Machine-learning estimates, not calculations

| crystal | method | work of separation [J/m2] |
|---|---|---|
| film of ZrB2(11-20) on HoMg(100) | ML-r2SCAN+rVV10 | 3.4 |
| Pm-3m Ti3InN(110) on P63/mmc Hf(0001) | ML-r2SCAN+rVV10 | 3.8 |